These notes report only estimates from a machine-learned model of what the named methods would give, not calculations or measurements. Some random noise has been added.

For the niobium interstitial at the Ge(111) face beneath a layer of ScGe (CrB type) (remark: an idealized interface), the dopant segregation energy (best interface site relative to the semiconductor interior, negative if the interface is preferred) at the ML-estimated DFT (r2SCAN) level of theory is -2.33 eV.
ML-estimated DFT (r2SCAN) puts the dopant segregation energy for an interstitial nickel atom at the interface of Mg on Si(100) (remark: an idealized interface) at -1.1 eV.
The value we adopt for the ML-estimated hybrid DFT (HSE06) binding energy for neutral pair from neutral constituents (positive if bound) of interstitial Ru next to interstitial W in diamond cubic Si (Fd-3m) is about 1.00 eV.
ML-estimated DFT (r2SCAN) predicts the work of adhesion (energy per area to part the interface into relaxed surfaces, leaving the impurity where the energy is lower) for an overlayer of Au(111) on Pt-terminated PtCoO$_2$(0001) with 8.3 atoms of nitrogen per square nanometre at the buried interface (remark: not checked against measurements) to be 0.3 J/m^2.
Evaluating the work of separation for a film of Ni(001) on Nb$_2$O$_5$(110) with fluorine at a coverage of 0.83 ML at the interface (remark: not checked against measurements) with ML-estimated DFT (r2SCAN) gives 0.35 J/m^2.
The interfacial dopant segregation energy that ML-estimated DFT (r2SCAN) assigns to sulfur at a site normally held by Si at the Zr$_6$FeAl$_2$ (relaxed from COD 8104156)/Si(100) interface (remark: an idealized interface) is about -3.6 eV.
In ML-estimated hybrid DFT (HSE06), the pairing energy (neutral pair from neutral constituents, energy cost of separating the pair) associated with Sc at an interstitial site adjacent to C at an interstitial site (Sc_i–C_i) in zinc-blende Si0.5Ge0.5 (F-43m, compositionally ordered alloy) is about 2.32 eV.
The ML-estimated DFT (r2SCAN) data give the best-site segregation energy for the cobalt interstitial at the buried interface of HfSi$_2$-covered Ge(100) (remark: an idealized interface) as about -3.20 eV.
The ML-estimated r2SCAN+rVV10 number for the work of separation (relaxed separated slabs minus the joined interface, per unit area, with the impurity on its preferred side) of the Mg(0001)/YSi(010) interface with 3.1 atoms/nm² of boron (remark: this method has passed no lab check, and failed one on pairs that react) is 1.8 J/m^2.
We consider the Br_Si-Ag_Ge associate in zinc blende SiGe (chemically ordered alloy), for which the ML-estimated hybrid DFT (HSE06) association energy for neutral pair from neutral constituents (positive means attraction) is about 2.5 eV.
Applied to a film of Tl(0001) on TaSi$_2$(10-11) with 8.8 atoms of boron per square nanometre at the interface (remark: this method has passed no lab check, and failed one on pairs that react), ML-estimated r2SCAN+rVV10 gives the relaxed work of separation as 0.90 J/m^2.
